Surrogate-model predictions

{"formula": "hexagonal Nb₄AlC₃ (0001)/rhombohedral NaYS₂ (101̄4) interface", "xc": "estimated r²SCAN+rVV10", "remark": "this method failed a lab check: work of separation", "work of separation [J/m²]": 1.4}
{"formula": "cubic BP (110)/cubic RbCaF₃ (110) interface", "xc": "estimated r²SCAN+rVV10", "work of separation [J/m²]": 1.04}
{"formula": "In (101) deposited on Y₂SiO₅ (001)", "xc": "estimated r²SCAN+rVV10", "remark": "this method failed a lab check: a work of adhesion's change between two substrates", "work of separation [J/m²]": 0.76}
{"formula": "R-3c LaCuO3(01-12) on Pm-3m HfIr3(100)", "xc": "estimated r²SCAN+rVV10", "work of separation [J/m²]": 6.09}
{"formula": "hexagonal Na₃Sb (101̄0)/trigonal SrMg₂N₂ (0001) interface", "xc": "estimated r²SCAN+rVV10", "work of separation [J/m²]": 0.48}
{"formula": "Fdd2 Y3Ge5(001) on P4/nmm BaZrN2(001)", "xc": "estimated r²SCAN+rVV10", "remark": "this method failed a lab check: work of separation", "work of separation [J/m²]": 0.85}
{"formula": "Pnma LaInO3(100) on R-3m Ba3V2O8(01-12)", "xc": "estimated r²SCAN+rVV10", "work of separation [J/m²]": 1.19}
{"formula": "tetragonal ZrO₂ (001)/orthorhombic BiInO₃ (110) interface", "xc": "estimated r²SCAN+rVV10", "work of separation [J/m²]": 1.06}
{"formula": "tetragonal Hf₂Ge (101)/rhombohedral Ti₂O₃ (011̄2) interface", "xc": "estimated r²SCAN+rVV10", "work of separation [J/m²]": 2.25}
{"formula": "fcc Pd (110)/hexagonal AgCoO₂ (0001) interface", "xc": "estimated r²SCAN+rVV10", "remark": "this method failed a lab check: work of separation", "work of separation [J/m²]": 2.81}
{"formula": "rhombohedral IrF₃ (011̄2)/half-Heusler LiZnN (110) interface", "xc": "estimated r²SCAN+rVV10", "work of separation [J/m²]": 1.85}
{"formula": "K (110) deposited on SrO-terminated SrTiO₃ (001)", "xc": "estimated r²SCAN+rVV10", "remark": "this method failed a lab check: a work of adhesion's change between two substrates", "work of separation [J/m²]": 0.25}